Machine-learning estimates, not calculations

Q: What does estimated r²SCAN+rVV10 give for tetragonal MgF2(100) on a rhombohedral ZnSnO3(11-20) substrate?
A: The work of separation is 2.1 J m-2.

Task: estimate the estimated r²SCAN+rVV10 result for orthorhombic K2Se3(010) on a trigonal Cs2PtC2(10-10) substrate.
Answer: work of separation 0.5 J m-2

Q: What does estimated r²SCAN+rVV10 give for C2/m NbTe2(20-1) on Pm-3m AuZn(111)?
A: The work of separation is 0.9 J m-2.

Q: What does estimated r²SCAN+rVV10 give for P63mc Ru7B3(11-20) on P63/mmc MoTe2(0001) (remark: this method failed a lab check: work of separation)?
A: The work of separation is 1.5 J m-2.

Task: estimate the estimated r²SCAN+rVV10 result for orthorhombic Pt2Ge3(100) on a D8m V5Si3(101) substrate.
Answer: work of separation 3.7 J m-2

Task: estimate the estimated r²SCAN+rVV10 result for hexagonal InGaO3(10-12) on a monoclinic Y2GeO5(10-1) substrate.
Answer: work of separation 1.6 J m-2

Q: What does estimated r²SCAN+rVV10 give for cubic ZrRu(100) on a cubic ZrB12(100) substrate?
A: The work of separation is 4.6 J m-2.

Q: What does estimated r²SCAN+rVV10 give for CrB-type TaB(001) on a cubic Yb(110) substrate?
A: The work of separation is 2.3 J m-2.

Q: What does estimated r²SCAN+rVV10 give for P-62m TaN(10-10) on Fm-3m Co2MnAl(111)?
A: The work of separation is 4.5 J m-2.

Task: estimate the estimated r²SCAN+rVV10 result for Ima2 Sr2In2O5(100) on P4/nmm BiOBr(001).
Answer: work of separation 0.5 J m-2

Task: estimate the estimated r²SCAN+rVV10 result for the Ni(111)/Zr-terminated SrZrO3(010) interface (remark: this method failed a lab check: a work of adhesion's change between two substrates).
Answer: work of separation 1.6 J m-2

Task: estimate the estimated r²SCAN+rVV10 result for tetragonal MnF2(100) on a tetragonal CuInSe2(110) substrate.
Answer: work of separation 0.4 J m-2

Q: What does estimated r²SCAN+rVV10 give for bcc K(110) on a hexagonal HfB2(10-11) substrate?
A: The work of separation is 1 J m-2.

Task: estimate the estimated r²SCAN+rVV10 result for hexagonal MoTe2(0001) on a rhombohedral RbSmS2(11-20) substrate.
Answer: work of separation 0.3 J m-2

Q: What does estimated r²SCAN+rVV10 give for Hf(0001) on Ti-ended PbTiO3(100) (tetragonal perovskite structure) (remark: this method failed a lab check: a work of adhesion's change between two substrates)?
A: The work of separation is 3.1 J m-2.

Q: What does estimated r²SCAN+rVV10 give for the Al(001)/LaPO4(010) interface (remark: this method failed a lab check: a work of adhesion's change between two substrates)?
A: The work of separation is 0.5 J m-2.

Task: estimate the estimated r²SCAN+rVV10 result for tetragonal Sn(110) on a cubic BeSe(110) substrate (remark: this method failed a lab check: work of separation).
Answer: work of separation 0.4 J m-2

Task: estimate the estimated r²SCAN+rVV10 result for cubic CoSi(110) on an orthorhombic Ta5B6(010) substrate.
Answer: work of separation 3.7 J m-2

Q: What does estimated r²SCAN+rVV10 give for cubic TiIr3(100) on a cubic ZrB12(100) substrate?
A: The work of separation is 5.4 J m-2.

Task: estimate the estimated r²SCAN+rVV10 result for cubic HoTl(100) on a tetragonal SrNb4O6(001) substrate.
Answer: work of separation 2.5 J m-2

Q: What does estimated r²SCAN+rVV10 give for L10 NbIr(100) on a cubic Laves phase HfMo2(100) substrate?
A: The work of separation is 5.6 J m-2.

Task: estimate the estimated r²SCAN+rVV10 result for Fm-3m ThN(110) on I23 Bi12GeO20(110) (remark: this method failed a lab check: work of separation).
Answer: work of separation 3.1 J m-2

Q: What does estimated r²SCAN+rVV10 give for P-3m1 CaMg2N2(0001) on I4/mmm Ba2ZnN2(001)?
A: The work of separation is 0.8 J m-2.

Q: What does estimated r²SCAN+rVV10 give for Fm-3m HfO2(110) on Fm-3m ZrO2(110)?
A: The work of separation is 3.7 J m-2.